Estimates, from a fitted model

# ML-estimated bulk modulus B [GPa]; ML-estimated atomic volume [Å³ per atom]
Li2C1.9Si0.1, 39 11.84
Ba0.874Ca0.046P, 39 31.6
magnesium tin arsenide MgSnAs2, 54 27.1
FeNa3SeO3, 44 16.13
calcium magnesium oxide CaMg2O4, 130 11.09
C4CoK2N4, 24 18.44
Tm2Te2O7, 90 14.40
FeGeLi6O6, 90 9.70
CrRbSe2, 50 24.2
calcium samarium titanium oxide Ca2Sm2Ti4O13, 160 11.88
KSbTe2, 24 35.5
K6GaH15F24, 17 12.10
barium silver sulfide BaAg4S3 (Pnma), 48 22.3
CrTaS4, 48 18.54
intermetallic Tb4Cr0.8Pd0.2Ga12, 90 18.61
Pb2Si (Pa-3), 46 30.3
barium carbide Ba2C3, 36 23.8
aluminum iridium oxide Al2Ir2O7 (Fd-3m), 260 9.67
intermetallic InBi3, 39 31.0
potassium germanide KGe2, 30 27.3
AsCrS3, 35 19.35
FeNO2Zn2, 130 12.08
cadmium zinc oxide Cd0.73Zn0.27O, 150 12.59
RbSe4, 12 31.7